Crystal	Space group	Theory	Electronic permittivity
ZrGe7S16	Immm	ML-DFT-HSE06	6.3
Cs₂LiCuF₆	P3̄m1	ML-DFT-HSE06	2.3
Sr₅Ta₂O₁₀	Cmc2₁	ML-r²SCANh	3.5
CdBi₂S₄	Fd3̄m	ML-DFT-r2SCAN	9